According to ML-r2SCAN with HSE06 band edges, a Zn atom occupying a C lattice site (Zn_C) in hexagonal silicon carbide (P6₃mc) (under the most favorable growth conditions for the defect) (remark: further charges may be stable) has a formation energy with Fermi level at valence band top (charge +2) of 4.0 eV.